Formula & Space group & System & Functional & Remark & Result \\
\hline
Ti2In3 & I4/mmm, #139 & - & ML-r²SCAN & - & G-modulus 50 GPa \\
Ni–Zr–B metallic glass (85 at.% Ni, 6 at.% Zr and 9 at.% B) & - & - & ML-r²SCAN & a learned potential made the glass & ρ 8.66 g/cc \\
Sr2MgGe6Se9 & C2/c, #15 & - & ML-r²SCAN & - & G-modulus 23.7 GPa \\
ordered Mg0.5Zn0.5Se & I-42d, #122 & point defect Ni_Mg & ML-r2SCAN+rVV10 with HSE06 band edges & further charges may be stable & trap level Et − Ev (0/-) 2.30 eV \\
amorphous Co79Ta21 oxide & - & - & ML-r²SCAN & a learned potential made the glass & static relative permittivity εr 15.2 \\
MgF2(100) covered by Bi(0001) & - & - & ML-r2SCAN+rVV10 & this method failed a lab check & work of interfacial separation per unit area 0.19 J/m^2 \\
ZnSn2O5 & Cmcm, #63 & point defect H_i & ML-HSE06 & further charges may be stable & trap level Et − Ev (+/0) 2.76 eV \\
MnBi2Se4 & P21/m, #11 & (101) surface plane & ML-r2SCAN+rVV10 & - & surface energy per unit area 0.38 J/m^2 \\
amorphous Sn83Ga17 oxide & - & - & ML-r2SCAN with HSE06's shift & a learned potential made the glass; this method failed a lab check & estimated optical band gap (Tauc) 2.25 eV \\
PbF2(111) covered by Ni(111) & - & - & ML-r2SCAN+rVV10 with HSE06 band edges & - & electron Schottky barrier 2.38 eV \\
amorphous Te78Si18Hf4 oxide & - & - & ML-r2SCAN+rVV10 & a learned potential made the glass & Young's modulus of elasticity 49.8 GPa \\
Ta5Sb4/GaN(000-1) & - & - & ML-r2SCAN with HSE06 band edges & this method failed a lab check & electron Schottky barrier 0.86 eV \\